ML-DFT (r2SCAN) gives KGeON (space group Pca21) a vibrational contribution to the free energy at 50 K of 65.6 meV per atom.
ML-DFT (r2SCAN) predicts that Sn3Se4 (space group I-43d) has an interband ε_2 at 3 eV of 16.6.